ML estimates (not calculations)

Task: estimate the ML-HSE result for Sb on Ge's site in GeSeS (P21/c) (remark: further charges may be stable).
Answer: acceptor ionization energy (0/−1) 1.57 eV

Task: estimate the ML-HSE result for a rubidium-on-palladium antisite defect in Rb$_2$Pd$_3$Se$_4$ (Fddd) (remark: further charges may be stable).
Answer: acceptor ionization energy (0/−1) 0.63 eV

Task: estimate the ML-HSE result for aluminum replacing titanium in Ti(SeO$_3$)$_2$ (P2$_1$/c) (remark: further charges may be stable).
Answer: acceptor ionization energy (0/−1) 0.55 eV

Task: estimate the ML-r2SCAN with HSE06 band edges result for interstitial phosphorus in Ca$_5$GeP$_2$ (P6$_3$/mmc) (remark: further charges may be stable).
Answer: acceptor ionization energy (0/−1) 0.32 eV

Q: What does ML-r2SCAN with HSE06 band edges give for interstitial F in IrF3 (R-3c) (remark: further charges may be stable)?
A: The acceptor ionization energy (0/−1) is 1.69 eV.

Task: estimate the ML-r2SCAN+rVV10 with HSE06 band edges result for rhodium replacing cobalt in ZnCoSe$_2$ (I$\bar{4}$2d) (remark: further charges may be stable).
Answer: acceptor ionization energy (0/−1) 1.54 eV

Q: What does ML-HSE give for iron replacing hafnium in ordered Hf$_{0.75}$Zr$_{0.25}$O$_2$ (P1) (remark: further charges may be stable)?
A: The acceptor ionization energy (0/−1) is 0.72 eV.

Q: What does ML-DD-RSH-CAM give for nitrogen replacing selenium in ordered CuGa$_{0.5}$Al$_{0.5}$SeS (C2) (remark: further charges may be stable)?
A: The acceptor ionization energy (0/−1) is 1.20 eV.

Q: What does ML-DD-RSH-CAM give for Rb on Ba's site in Ba4Hf3O10 (I4/mmm) (remark: further charges may be stable)?
A: The acceptor ionization energy (0/−1) is 1.64 eV.

Task: estimate the ML-r2SCAN with HSE06 band edges result for interstitial oxygen in ordered Zr$_{1.5}$Ti$_{1.5}$Te$_8$O$_{22}$ (P$\bar{3}$m1) (remark: further charges may be stable).
Answer: acceptor ionization energy (0/−1) 1.53 eV

Q: What does ML-HSE give for oxygen replacing fluorine in CaSnF$_6$ (R$\bar{3}$) (remark: further charges may be stable)?
A: The acceptor ionization energy (0/−1) is 5.08 eV.

Q: What does ML-r2SCAN with HSE06 band edges give for Rb vacancy in RbCaIrH6 (F-43m) (remark: further charges may be stable)?
A: The acceptor ionization energy (0/−1) is 1.66 eV.

Task: estimate the ML-r2SCAN+rVV10 with HSE06 band edges result for chlorine replacing sulfur in In$_2$S$_3$ (I4$_1$md) (remark: further charges may be stable).
Answer: acceptor ionization energy (0/−1) 2.30 eV

Q: What does ML-HSE give for lithium replacing strontium in Sr$_2$NF (Fd$\bar{3}$m) (remark: further charges may be stable)?
A: The acceptor ionization energy (0/−1) is 0.67 eV.

Task: estimate the ML-r2SCAN+rVV10 with HSE06 band edges result for aluminum replacing gallium in CsGaTe$_2$ (P4$_1$2$_1$2) (remark: further charges may be stable).
Answer: acceptor ionization energy (0/−1) 2.24 eV

Q: What does ML-r2SCAN with HSE06 band edges give for an interstitial hydrogen atom in Zn$_2$Ti$_3$O$_8$ (P31c) (remark: further charges may be stable)?
A: The acceptor ionization energy (0/−1) is 4.14 eV.

Q: What does ML-HSE give for an arsenic vacancy in BeSiAs$_2$ (I$\bar{4}$2d) (remark: further charges may be stable)?
A: The acceptor ionization energy (0/−1) is 1.22 eV.

Q: What does ML-r2SCAN with HSE06 band edges give for carbon replacing phosphorus in ZnP$_4$ (P4$_1$2$_1$2) (remark: further charges may be stable)?
A: The acceptor ionization energy (0/−1) is 0.30 eV.

Task: estimate the ML-r2SCAN with HSE06 band edges result for strontium replacing gallium in ordered Ga$_{0.5}$Al$_{0.5}$As (I$\bar{4}$2d) (remark: further charges may be stable).
Answer: acceptor ionization energy (0/−1) 0.25 eV

Task: estimate the ML-DD-RSH-CAM result for phosphorus replacing sulfur in BaCu$_2$GeS$_4$ (P$\bar{3}$m1) (remark: further charges may be stable).
Answer: acceptor ionization energy (0/−1) 1.45 eV

Q: What does ML-HSE give for a hafnium vacancy in CsNaHfTe$_3$ (Cmcm) (remark: further charges may be stable)?
A: The acceptor ionization energy (0/−1) is 0.50 eV.

Q: What does ML-HSE give for a nickel vacancy in Ta$_2$Ni$_3$S$_8$ (Pbam) (remark: further charges may be stable)?
A: The acceptor ionization energy (0/−1) is 0.64 eV.

Q: What does ML-r2SCAN with HSE06 band edges give for chromium replacing niobium in Sr$_2$DyNbO$_6$ (P2$_1$/c) (remark: further charges may be stable; 4f levels left out)?
A: The acceptor ionization energy (0/−1) is 2.02 eV.

Task: estimate the ML-r2SCAN with HSE06 band edges result for tantalum replacing fluorine in BaNiF$_4$ (Cmc2$_1$) (remark: further charges may be stable).
Answer: acceptor ionization energy (0/−1) 4.30 eV

Task: estimate the ML-HSE result for lithium replacing zinc in ZnAl$_2$Te$_4$ (I$\bar{4}$) (remark: further charges may be stable).
Answer: acceptor ionization energy (0/−1) 0.12 eV

Q: What does ML-HSE give for nitrogen replacing tellurium in MoTe$_2$ (P6$_3$/mmc) (remark: further charges may be stable)?
A: The acceptor ionization energy (0/−1) is 0.48 eV.

Task: estimate the ML-HSE result for antimony replacing calcium in CaAl$_4$S$_7$ (Pmn2$_1$) (remark: further charges may be stable).
Answer: acceptor ionization energy (0/−1) 2.47 eV

Q: What does ML-DD-RSH-CAM give for oxygen replacing phosphorus in Si$_3$P$_4$ (P$\bar{4}$3m) (remark: further charges may be stable)?
A: The acceptor ionization energy (0/−1) is 0.90 eV.

Q: What does ML-HSE give for nickel replacing calcium in SrCa$_2$O$_3$ (P$\bar{3}$m1) (remark: further charges may be stable)?
A: The acceptor ionization energy (0/−1) is 3.76 eV.

Task: estimate the ML-r2SCAN+rVV10 with HSE06 band edges result for a sulfur vacancy in GaS (C2/m) (remark: further charges may be stable).
Answer: acceptor ionization energy (0/−1) 1.84 eV

Q: What does ML-r2SCAN with HSE06 band edges give for interstitial O in LaReO4 (C2/c) (remark: further charges may be stable)?
A: The acceptor ionization energy (0/−1) is 0.94 eV.

Task: estimate the ML-HSE result for nitrogen replacing oxygen in Li$_2$VO$_2$ (P$\bar{3}$m1) (remark: further charges may be stable).
Answer: acceptor ionization energy (0/−1) 1.13 eV